Properties predicted by machine learning for known or invented materials (not calculations)

At the ML-HSE06 with spin–orbit coupling level, a ZnS1−xSex (x = 0.625)/MgS1−xSex (x = 0.125) heterostructure grown on InP(001) shows an estimated band gap Eg of ZnS0.375Se0.625 of 1.96 eV. At the ML-HSE06 with spin–orbit coupling level, an InxGa1−xAs (x = 0.125)/InP heterostructure grown on Al0.8125Ga0.1875As(001) shows an estimated band gap Eg of In0.125Ga0.875As of 1.09 eV. According to ML-HSE06 with spin–orbit coupling, In0.1875Ga0.8125As0.0625Sb0.9375/Al0.4375Ga0.5625As0.0625Sb0.9375 on GaSb(001) has an estimated band gap Eg of In0.1875Ga0.8125As0.0625Sb0.9375 of 0.394 eV. At the ML-HSE06 with spin–orbit coupling level, a ZnSe/AlxGa1−xAs (x = 0.625) heterostructure grown on Si0.4375Ge0.5625(110) shows an estimated band gap Eg of ZnSe of 2.31 eV.